orthorhombic Ca$_3$VN$_3$ (010) contacted by cubic ZrMo$_2$ (110); ML-r2SCAN+rVV10 with HSE06 band edges (remark: this method failed a lab check); electron barrier: 0.43 eV
cubic GaAs (100) contacted by cubic YbHg (110); ML-r2SCAN+rVV10 with HSE06 band edges (remark: this method failed a lab check); electron barrier: 0.70 eV
triclinic Ca$_2$V$_2$O$_7$ (001) contacted by cubic BaMoO$_3$ (100); ML-r2SCAN+rVV10 with HSE06 band edges (remark: this method failed a lab check); electron barrier: 0.66 eV
tetragonal AgGaSe$_2$ (103) contacted by hexagonal VP (10-10), fit 2; ML-r2SCAN+rVV10 with HSE06 band edges (remark: this method failed a lab check); electron barrier: 0.39 eV
I4/mcm CuAl2(110) on P-31m PbSb2O6(10-11); ML-r2SCAN+rVV10 with HSE06 band edges (remark: this method failed a lab check); electron barrier: 0.45 eV
orthorhombic MgTe$_2$O$_5$ (001) contacted by cubic Fe (111); ML-r2SCAN+rVV10 with HSE06 band edges (remark: this method failed a lab check); electron barrier: 1.95 eV
cubic Hg$_3$S$_2$Cl$_2$ (100) contacted by hexagonal Co (0001); ML-r2SCAN+rVV10 with HSE06 band edges (remark: this method failed a lab check); electron barrier: 0.65 eV
P-3m1 Co2AlSi2(01-11) on P4/nmm Bi2OSe2(001); ML-r2SCAN+rVV10 with HSE06 band edges (remark: this method failed a lab check); electron barrier: -0.42 eV